Machine-learning estimates, not calculations

N2 O1 Si2 (No. 36), diffusion of interstitial Al, orthorhombic, singly negative
functional: ML-DFT (r2SCAN)
migration barrier: 0.83 eV

Al2 O3 (No. 12), diffusion of interstitial Cu, θ-phase, doubly positive
functional: ML-hybrid DFT (HSE06)
migration barrier: 0.5 eV

Ga1 Sb1, Zr–vacancy pair moving on the Ga sublattice, doubly negative
functional: ML-hybrid DFT (HSE06)
migration barrier: 2.04 eV

La2 O3 (No. 164), Ga–vacancy pair moving on the O sublattice, hexagonal, singly negative
functional: surrogate DFT (r2SCAN)
migration barrier: 2.68 eV

TiO2 (P42/mnm), Ni migration by the interstitial mechanism, rutile, charge +4
functional: estimated hybrid DFT (HSE06)
migration barrier: 1.62 eV

Mg1 O1, diffusion of interstitial Co, doubly positive
functional: ML-DFT (r2SCAN)
migration barrier: 0.57 eV

Ga1 P1, diffusion of interstitial N, doubly positive
functional: ML-predicted hybrid DFT (HSE06)
migration barrier: 1.61 eV

Ge1 O2 (No. 136), diffusion of interstitial N, rutile, triply negative
functional: surrogate hybrid DFT (HSE06)
migration barrier: 1.66 eV

Cd1 Te1, diffusion of interstitial P, singly negative
functional: estimated DFT (r2SCAN)
migration barrier: 0.77 eV

O3 Sc2 (No. 206), diffusion of interstitial Sb, bixbyite, singly positive
functional: estimated hybrid DFT (HSE06)
migration barrier: 1.24 eV

S2 W1 (No. 194), diffusion of interstitial As, bulk 2H, singly positive
functional: estimated DFT (r2SCAN)
migration barrier: 0.78 eV

SiC (P63mc), Mn migration by the vacancy mechanism, 4H, on Si's site, paired with a vacancy of Si, charge 0
functional: ML-predicted DFT (r2SCAN)
migration barrier: 4.59 eV

N4 Si3 (No. 176), diffusion of interstitial Zr, β-phase, net charge 0
functional: surrogate DFT (r2SCAN)
migration barrier: 0.64 eV

C (Fd-3m), O migration by the vacancy mechanism, diamond-cubic, on C's site, paired with a vacancy of C, charge -2
functional: estimated hybrid DFT (HSE06)
migration barrier: 5.8 eV

O2 Zr1 (No. 14), diffusion of interstitial Mg, monoclinic, net charge 0
functional: surrogate DFT (r2SCAN)
migration barrier: 2.24 eV

Hf1 O4 Zr1 (No. 7), diffusion of interstitial Ag, ordered ferroelectric, net charge 0
functional: ML-DFT (r2SCAN)
migration barrier: 1.43 eV